These calculated values have been blurred a little, so none is exact.

The approximate r2SCAN data give the ΔE_seg (Al0.5Ga0.5As bulk → interface) for phosphorus occupying the arsenic site at the boundary between the Al0.5Ga0.5As layer and the underlying GaAs(001) (0.78×10¹⁴ cm⁻²) as about 0.03 eV.
With approximate r2SCAN+rVV10 with HSE06 band edges, the Schottky barrier height for holes for TiGe2(111) (Fddd) on a HfO2(110) (Fm-3m) substrate (remark: this method failed a lab check: a barrier's change between two metals on one substrate) is 3.90 eV.
Turning to substitutional Ga at Ge site 15, coordinated by 6 Ti, 1 Ge and 1 Si, on the film side of the a-Ti0.50(Si,Ge)0.50/Si0.5Ge0.5 interface (wide sample 3), the approximate HSE06 (VASP, unrelaxed) electron barrier height shift amounts to about -0.04 eV.
What does approximate r2SCAN+rVV10 with HSE06 band edges give for the valence band offset of MoSi2N4 with respect to Mo0.25W0.75S2 of a W0.75Mo0.25S2/MoSi2N4 van der Waals heterostructure (remark: this method failed a lab check: barrier for holes)? about 0.0 eV.
Note on As for Ge in the film (site 7, with 8 Ti and 1 Si as neighbours) at a contact of amorphous Ti0.62(Si,Ge)0.38 on Si0.5Ge0.5, sample 1: electron barrier height shift with approximate HSE06 (VASP, unrelaxed, k points: 2, spin: True) is 0.1 eV.
Approximate HSE06 puts the E_b (neutral pair from neutral constituents, > 0 is attractive) for a defect pair of boron at the silicon position and aluminum at the silicon position in Si2N2O (#36) at about 0.38 eV.
The approximate r2SCAN value of the segregation energy at the most favourable site for sulfur in tungsten at 750 K is about -3.88 eV.
For YB6(110) (Pm-3m) on a BAs(110) (F-43m) substrate (remark: this method failed a lab check: a barrier's change between two metals on one substrate), we find the approximate r2SCAN+rVV10 with HSE06 band edges Schottky barrier height for electrons to be about 1.48 eV.
Within approximate HSE06, the (0/1+) level relative to the valence band maximum for Re on Mo's site in 2H-MoS2 (P63/mmc) (remark: the donor level of Re_Mo is probably too deep) comes to 0.84 eV.
Note on Al replacing Ge or Si at the interface between Ge and the Si(111) substrate (1.95×10¹⁴ cm⁻²): interface segregation energy E_seg with respect to bulk Ge with approximate r2SCAN is about 0.14 eV.
When As substituting for Ge or Si at the Si0.75Ge0.25/Si(110) heterointerface (0.6×10¹⁴ cm⁻²) (remark: the alloy is an ordered stand-in) is treated with approximate r2SCAN, the interface segregation energy E_seg with respect to bulk Si is about 0.01 eV.
The valence band offset of MgAl2Se4 with respect to MgGeP2 that approximate r2SCAN+rVV10 with HSE06 band edges assigns to R-3m MgAl2Se4(0001) on I-42d MgGeP2(110) is about 0.69 eV.
Estimated conduction band offset of Mg0.125Zn0.875O with respect to Mg0.25Zn0.75O for the interface of Zn0.75Mg0.25O with Zn0.875Mg0.125O, coherently strained to (0001)-oriented Mg0.25Zn0.75O (approximate HSE06 + SOC): about -0.14 eV.
